Learned estimates of DFT results for materials that may not exist (not calculations).

ML-r2SCAN+rVV10 with HSE06 band edges run on HoMg(100) contact on AlSb(110) (remark: this method failed a lab check; 4f levels left out) finished: p-type Schottky barrier = 0.69 eV
ML-r2SCAN+rVV10 with HSE06 band edges run on YPd3(111) contact on rhombohedral Ga2O3(0001) (remark: this method failed a lab check) finished: p-type Schottky barrier = 3.88 eV
ML-r2SCAN+rVV10 with HSE06 band edges run on MoSi2(110) contact on BeO(0001)A (remark: this method failed a lab check) finished: p-type Schottky barrier = 4.69 eV
ML-r2SCAN+rVV10 with HSE06 band edges run on NbRu(101) contact on rhombohedral MoS2(0001) (remark: this method failed a lab check) finished: p-type Schottky barrier = 0.78 eV
ML-r2SCAN+rVV10 with HSE06 band edges run on Pnma TiSi(110) on P213 RuSi(110) (remark: this method failed a lab check) finished: p-type Schottky barrier = 0.23 eV
ML-r2SCAN+rVV10 with HSE06 band edges run on Cu3Au(110) contact on Cu3TaS4(110), coincidence cell 3 (remark: this method failed a lab check) finished: p-type Schottky barrier = 1.57 eV
ML-r2SCAN+rVV10 with HSE06 band edges run on YPt2(110) contact on CaPdF6(12-32) (remark: this method failed a lab check) finished: p-type Schottky barrier = 3.57 eV
ML-r2SCAN+rVV10 with HSE06 band edges run on P213 CoSi(100) on F-43m BP(110) (remark: this method failed a lab check) finished: p-type Schottky barrier = 0.65 eV
ML-r2SCAN+rVV10 with HSE06 band edges run on YGe3(021) contact on Sb2TeSe2(0001) (remark: this method failed a lab check) finished: p-type Schottky barrier = 0.64 eV
ML-r2SCAN+rVV10 with HSE06 band edges run on Pm-3m TaIr3(110) on P41212 TeO2(101) (remark: this method failed a lab check) finished: p-type Schottky barrier = 2.37 eV
ML-r2SCAN+rVV10 with HSE06 band edges run on Pnma PtSi(100) on Fm-3m NiO(100) (remark: this method failed a lab check) finished: p-type Schottky barrier = 2.18 eV
ML-r2SCAN+rVV10 with HSE06 band edges run on Im-3m Mo(110) on Fm-3m Na2Te(111) (remark: this method failed a lab check) finished: p-type Schottky barrier = 2.55 eV